Surrogate-model predictions

Crystal & Theory & Remark & Result \\
\hline
P-43n Ag3PO4(110) on Fddd Sc2Te3(001) & estimated r²SCAN+rVV10 & - & work per unit area to separate the interface into two free surfaces 1.2 J/m² \\
hexagonal ZnO(101̄0)/tetragonal MgGeAs₂(100) junction & estimated r²SCAN+rVV10 & - & work per unit area to separate the interface into two free surfaces 1.3 J/m² \\
Im-3m Na(100) on R-3m Ba2PCl(10-14) & estimated r²SCAN+rVV10 & this method failed a lab check: work of separation & work per unit area to separate the interface into two free surfaces 0.4 J/m² \\
cubic C(111)/tetragonal ScVO₄(101) junction & estimated r²SCAN+rVV10 & - & work per unit area to separate the interface into two free surfaces 1.7 J/m² \\
tetragonal Pt₂Si(101)/rhombohedral LiPb(112̄0) junction & estimated r²SCAN+rVV10 & - & work per unit area to separate the interface into two free surfaces 2 J/m² \\
rhombohedral CrGeTe₃(0001)/hexagonal BN(0001) junction & estimated r²SCAN+rVV10 & - & work per unit area to separate the interface into two free surfaces 0.3 J/m² \\
hexagonal Ti(101̄1)/rhombohedral CdCl₂(0001) junction & estimated r²SCAN+rVV10 & this method failed a lab check: work of separation & work per unit area to separate the interface into two free surfaces 2 J/m² \\
Fd-3m LuIr2(100) on Pm-3m ErMg(100) & estimated r²SCAN+rVV10 & - & work per unit area to separate the interface into two free surfaces 4.2 J/m² \\
Ce(111)/Ta-terminated Ta₂N(101̄1) & estimated r²SCAN+rVV10 & this method has passed no lab check, and failed one on pairs that react & reversible work per unit area to separate the interface into two free surfaces 3.8 J/m² \\
TiSi₂(010) [Fddd]/orthorhombic FeAl₃Si₂(110) junction & estimated r²SCAN+rVV10 & - & work per unit area to separate the interface into two free surfaces 2.7 J/m² \\
orthorhombic HfTe₅(021)/hexagonal Ta₃AlC₂(0001) junction & estimated r²SCAN+rVV10 & - & work per unit area to separate the interface into two free surfaces 2.3 J/m² \\
orthorhombic TiSi(110)/cubic Bi₁₂GeO₂₀(110) junction & estimated r²SCAN+rVV10 & this method failed a lab check: work of separation & work per unit area to separate the interface into two free surfaces 1.9 J/m² \\
I4/mcm Co2B(211) on P42/mmc PtS(101) & estimated r²SCAN+rVV10 & this method failed a lab check: work of separation & work per unit area to separate the interface into two free surfaces 2.3 J/m² \\
cubic ThP(100)/cubic PbS(100) junction & estimated r²SCAN+rVV10 & this method failed a lab check: work of separation & work per unit area to separate the interface into two free surfaces 1.5 J/m² \\
Pm-3n V3Sn(110) on Pm-3m LaMg(111) & estimated r²SCAN+rVV10 & - & work per unit area to separate the interface into two free surfaces 3 J/m² \\
cubic IrP₃(110)/cubic KMgH₃(110) junction & estimated r²SCAN+rVV10 & - & work per unit area to separate the interface into two free surfaces 1.9 J/m² \\
P-421m BaSe3(101) on R-3m Bi2Te2S(0001) & estimated r²SCAN+rVV10 & - & work per unit area to separate the interface into two free surfaces 0.3 J/m² \\
tetragonal Zr₉S₂(001)/tetragonal Nb₃Si₂(100) junction & estimated r²SCAN+rVV10 & - & work per unit area to separate the interface into two free surfaces 3.9 J/m² \\
cubic TiC(100)/rhombohedral Ge₄As₂Te₇(0001) junction & estimated r²SCAN+rVV10 & this method failed a lab check: work of separation & work per unit area to separate the interface into two free surfaces 0.5 J/m² \\
cubic V(100)/hexagonal BaAg₅(101̄0) junction & estimated r²SCAN+rVV10 & - & work per unit area to separate the interface into two free surfaces 2.5 J/m² \\
orthorhombic ScGe(111)/hexagonal Ti₂InN(0001) junction & estimated r²SCAN+rVV10 & - & work per unit area to separate the interface into two free surfaces 3.4 J/m² \\
cubic YPt₂(100)/cubic SmRh(100) junction & estimated r²SCAN+rVV10 & - & work per unit area to separate the interface into two free surfaces 3.8 J/m² \\
trigonal La₂O₃(0001)/tetragonal Sr₂TiO₄(001) junction & estimated r²SCAN+rVV10 & - & work per unit area to separate the interface into two free surfaces 0.7 J/m² \\
cubic ScPt(110)/orthorhombic Ba₂ZnAs₂(010) junction & estimated r²SCAN+rVV10 & this method failed a lab check: work of separation & work per unit area to separate the interface into two free surfaces 0.9 J/m² \\